According to ML-DFT (r2SCAN), Yb3Si5 on AlAs(001) has an interface energy of 0.25 J/m².